# ML estimates for real and hypothetical materials

amorphous As18Si19Ge16S47 by ML-r2SCAN+D3 (remark: a learned potential made the glass) → formation energy -0.32 eV/atom
ZnSnSbP [I2₁2₁2₁] by ML-r2SCAN+rVV10 (remark: without LO-TO splitting) → highest zone-center phonon 317 cm-1
iridium [P6₃/mmc], dilute Al impurity by ML-r²SCAN → heat of solution from its element -1.66 eV
RuBO₃ [R3̄c] by ML-DD-RSH-CAM with spin-orbit coupling → predicted band gap 2.87 eV
Mg₄TeSe₃ [P4̄3m], (2 2 1) slab by ML-r2SCAN+rVV10 → surface energy 0.75 J/m2
TlKZnGeO4 [I-4], (110) surface by ML-r2SCAN+rVV10 → ionization potential 5.07 eV
SrHfN2 [P21/c] by ML-r²SCAN → bulk modulus 97 GPa
Ca₆Sc₂Si₈MoAu₃ [Pbcm] by ML-r²SCAN → shear modulus 50 GPa
IrO₂(110)–BiOI monolayer interface by ML-r2SCAN+rVV10 with HSE06 band edges (remark: this method failed a lab check) → electron barrier 0.02 eV
amorphous titanium boron oxide (Ti₀.₇₆B₀.₂₄O₁.₈₈) by ML-r2SCAN+rVV10 (remark: a learned potential made the glass) → Young's modulus 104 GPa
amorphous S-Sb-Te (14 at.% Sb and 10 at.% Te, balance S) by ML-r2SCAN+D3 (remark: a learned potential made the glass) → formation energy 0.00 eV/atom
In₄As₂Se₃ [C2], (1 0 1) slab, from the bulk band edges by ML-r²SCAN → ionization potential 5.60 eV
Cu(001) on CaTiO3(100) (orthorhombic perovskite structure) by ML-r2SCAN+rVV10 (remark: this method failed a lab check) → work of separation 1.05 J/m²
lanthanum uranium oxide La₂U₃O₁₂ [C2/c], (1 1 0) slab by ML-r²SCAN → surface energy 0.74 J/m2
amorphous Si63Sr25B12 oxynitride with 47% N by ML-r2SCAN with HSE06's shift (remark: a learned potential made the glass; this method failed a lab check) → predicted Tauc gap 4.93 eV
ZrSiSe–PdSe₂ monolayer interface by ML-r2SCAN+rVV10 → unrelaxed work of separation 0.27 J/m²
zinc vanadium nitride ZnV₆₃N₆₄ [Fm3̄m], (1 1 1) slab by ML-r²SCAN → surface energy 2.32 J/m2
stack of two RhTeCl monolayers by ML-r2SCAN+rVV10 (remark: this method failed a lab check) → work of separation 0.290 J/m²
ZrTiPd2 [P21/m], neutral Zr vacancy, Zr-rich by ML-r²SCAN → formation energy 2.89 eV
Zr-Fe-Co compound Zr₂FeCo [Fm3̄m] by ML-r²SCAN → plasma frequency 4.52 eV
amorphous zirconium silicon barium oxide (Si/(Zr+Si+Ba) = 0.24, Ba/(Zr+Si+Ba) = 0.04) by ML-r2SCAN+rVV10 (remark: a learned potential made the glass) → density 4.73 g/cm³
Cu2AlSi2Ga3Se2 [Imm2], (011) surface by ML-r²SCAN → work function 4.64 eV
Gd₃(GaO₃)S₃ [P1̄] by ML-r2SCAN and PBEsol → electronic permittivity 6.41
Sr₅Te₃O₁₂ [P6̄2m], pair of Te_Sr and Sr_Te antisite defects, charge: 0 by ML-r²SCAN → energy to exchange two nearby atoms 2.25 eV